According to ML-r2SCAN, orthorhombic YMgSc$_{3}$Ta$_{3}$Al$_{8}$ in Cmme (remark: without LO-TO splitting) has a highest optical phonon frequency at Γ of 359 cm⁻¹. According to ML-r2SCAN, triclinic Sc$_{7}$Ga$_{5}$B$_{7}$Ru$_{21}$C$_{4}$ in P1 (remark: without LO-TO splitting) has a highest optical phonon frequency at Γ of 804 cm⁻¹.